A fitted model's guesses for materials that may not exist (not simulated directly):

## K4SiO3(NH2)2 (P2_1/c, No. 14)
ML-r²SCAN + spin-orbit coupling results
Eg (r2SCAN+SOC): 3.5 eV

## K3NaGeO4 (P2_1/c, No. 14)
ML-r²SCAN + spin-orbit coupling results
Eg (r2SCAN+SOC): 3.8 eV

## La2SeOF2 (P4mm, No. 99)
ML-r²SCAN + spin-orbit coupling results
Eg (r2SCAN+SOC): 2.6 eV

## SrHfV2WO11 (Cc, No. 9)
ML-r²SCAN + spin-orbit coupling results
Eg (r2SCAN+SOC): 3.2 eV

## CaCd3In2Te5Se2 (P-3m1, No. 164)
ML-r²SCAN + spin-orbit coupling results
Eg (r2SCAN+SOC): 0.5 eV

## Mo10H12AgBr3O6 (P-1)
ML-r²SCAN + spin-orbit coupling results
Eg (r2SCAN+SOC): 1.3 eV

## KP2IO8 (C2/m, No. 12)
ML-r²SCAN + spin-orbit coupling results
Eg (r2SCAN+SOC): 2.7 eV

## Rb3Ba2PaS6 (C2/m, No. 12)
ML-r²SCAN + spin-orbit coupling results
Eg (r2SCAN+SOC): 2.3 eV

## AgLiSnO3 (P-1, No. 2)
ML-r²SCAN + spin-orbit coupling results
Eg (r2SCAN+SOC): 1.1 eV

## Mg2SbO2(AsO4) (Cmcm)
ML-r²SCAN + spin-orbit coupling results
Eg (r2SCAN+SOC): 3.8 eV

## C6H8Cu2I2Ag2 (P-1, No. 2)
ML-r²SCAN + spin-orbit coupling results
Eg (r2SCAN+SOC): 1.8 eV

## Ag2SbPS4 (Imma)
ML-r²SCAN + spin-orbit coupling results
Eg (r2SCAN+SOC): 0.2 eV

## AlSi23Ge3 (P6_3/m, No. 176)
ML-r²SCAN + spin-orbit coupling results
Eg (r2SCAN+SOC): 0.2 eV

## BiInAl2Te6 (C2/c)
ML-r²SCAN + spin-orbit coupling results
Eg (r2SCAN+SOC): 0.5 eV

## RbBiBr4 (C2/c, No. 15)
ML-r²SCAN + spin-orbit coupling results
Eg (r2SCAN+SOC): 2.6 eV

## La2SrP10O19 (C2, No. 5)
ML-r²SCAN + spin-orbit coupling results
Eg (r2SCAN+SOC): 3.3 eV